Estimates from a network trained on simulations for known or invented materials (not calculations):

CrLiMnS3 (space group R3c)
functional: ML-HSEsol
remark: without LO-TO splitting
maximum zone-center phonon frequency (no LO-TO splitting): 380 1/cm

Heusler Co2FeGa(111) contact to hexagonal MoTe2(0001)
functional: ML-r2SCAN+rVV10 with HSE06 band edges
remark: this method failed a lab check
n-type Schottky barrier: 0.4 eV

Hg3SSe2 (space group Cc)
functional: ML-DFT (r2SCAN)
modulus of elasticity in shear: 14 GPa

CuInSiTe4Zn (space group I-4)
functional: ML-HSE06+D3
predicted energy band gap: 1.2 eV

CsPSe4Sn (space group Pnma)
functional: ML-r2SCAN+rVV10
predicted energy band gap: 1.4 eV

chalcopyrite MgSb2Si
functional: ML-r2SCAN and r2SCAN+rVV10
electronic dielectric constant: 11

L12 ScRh3(100) contact to cubic Cu3NbS4(110)
functional: ML-r2SCAN+rVV10 with HSE06 band edges
remark: this method failed a lab check
n-type Schottky barrier: 0.9 eV

Co3FeSi10Ta2 (space group R3m)
functional: ML-DFT (r2SCAN)
predicted energy band gap: 0.0 eV

melt-quenched amorphous (Sc2O3)0.408(TiO2)0.338(SiO2)0.254
functional: ML-r2SCAN+rVV10
remark: a learned potential made the glass
mass density (ρ): 3.6 g/cm^3

PRh10SiTa4 (space group Pbam)
functional: ML-DFT (r2SCAN)
E_f: -0.7 eV/atom

Si(100)/RuO2 interface, with segregated As
functional: ML-DFT (r2SCAN)
interfacial energy: -3.9 J/m²

1L-SnSe2/Nb2CS2 interface
functional: ML-r2SCAN+rVV10
unrelaxed work of separation W_sep: 0.3 J/m²

ErFe2Ga2 (space group I4/mmm)
functional: ML-DFT (r2SCAN)
E_f: -0.3 eV/atom

CuMnS4Y2 (space group Cmcm)
functional: ML-r2SCAN+rVV10, without spin-orbit coupling, averaged at 300 K, over all directions
direction-averaged hole mass: 1.4 m₀

CaLa2SnO6 (space group R3), (0001) surface, from the bulk band edges
functional: ML-DFT (r2SCAN)
ionization potential (IP): 3.8 eV

CdCl6Cs2Zn (space group C2/m)
functional: ML-r2SCAN+rVV10
effective mass of a hole (m*_h): 1.5 m₀

Pt(001) on YAlO3(100) (orthorhombic perovskite structure)
functional: ML-r2SCAN+rVV10 with HSE06 band edges
n-type Schottky barrier: 4.0 eV

BaNaP (space group P4/nmm), (001) surface
functional: ML-r2SCAN+rVV10
ionization potential (IP): 2.2 eV

Cl6KNa2Y (space group R3)
functional: ML-r2SCAN+rVV10
electron effective mass m*: 11 m₀

As4SSc5 (space group Immm), neutral sulfur vacancy defect, S-rich
functional: ML-DFT (r2SCAN)
formation energy: 4.8 eV

HfS3Sn (space group Pnma), indium atom occupying a tin lattice site, in the growth that favours it most
functional: ML-r2SCAN+rVV10 with HSE06 band edges
remark: further charges may be stable
defect formation energy E^f for a mid-gap Fermi level: 0.8 eV

P63mc CdBr2(0001) [4H polytype] on F-43m GaP(110)
functional: ML-r2SCAN+rVV10
remark: this method failed a lab check
interfacial work of separation: 0.2 J/m²

NdTh8 (space group I4/mmm), (103) surface
functional: ML-DFT (r2SCAN)
work function: 3.4 eV

Ac2Mg3Sb3As5 (space group P4/m)
functional: ML-DFT (r2SCAN)
bulk resistivity at room temperature: 59 μΩ·cm